Calculated results with some random noise added

monoclinic HfO2 (P21/c), Ti on Hf's site next to interstitial O by approximate HSE06 => charge-conserving binding energy for Ti_Hf(0) + O_i(+2) → Ti_Hf–O_i(+2) 0.84 eV